# A fitted model's guesses for known or invented materials (not first-principles results)

We ran ML-r2SCAN meta-GGA on Co6GaZr (space group P4/mmm) and found that its bulk modulus is 166 GPa. When MgWOx glass (Mg:W = 69:31) is calculated with ML-r2SCAN meta-GGA (remark: a learned potential made the glass), the εs is 11.3. When CaS2Se2W (space group Pmc21) (temperature: 300) is calculated with ML-r2SCAN+rVV10, the direction-averaged phonon thermal conductivity of the isotopically pure crystal at 300 K from the Boltzmann transport equation with r2SCAN is 1.49 W m⁻¹ K⁻¹. We ran ML-r2SCAN+rVV10 with HSE06 band edges on the cubic TiN (100)/rhombohedral InF3 (0001) interface (remark: this method failed a lab check) and found that its ΦBn is 0.26 eV.